Properties predicted by machine learning for known or invented materials (not simulated directly)

formula; theory; work of separation without relaxation [J/m²]
phosphorene monolayer/Mo(111) interface; ML-r2SCAN+rVV10; 5.60
monolayer ZrS3 on PtTe2; ML-r2SCAN+rVV10; 0.30
HfS2 monolayer/Cu(111) interface; ML-r2SCAN+rVV10; 0.96
SnSe2 monolayer/PtTe interface; ML-r2SCAN+rVV10; 0.31
ZrS2 monolayer/VTe2 interface; ML-r2SCAN+rVV10; 0.28
InSe monolayer/graphite interface; ML-r2SCAN+rVV10; 0.26
MoSSe monolayer (S side down)/In(101) interface; ML-r2SCAN+rVV10; 0.49
MoSSe monolayer (S side down)/CoSi2(110) interface; ML-r2SCAN+rVV10; 0.80
PdSe2 monolayer/1T-TaS2 interface; ML-r2SCAN+rVV10; 0.29
BiOCl monolayer/TiC(100) interface; ML-r2SCAN+rVV10; 0.33
α-In2Se3 monolayer (tetrahedral In down)/Au(100) interface; ML-r2SCAN+rVV10; 0.57
MoSSe monolayer (Se side down)/Ti2CCl2 interface; ML-r2SCAN+rVV10; 0.29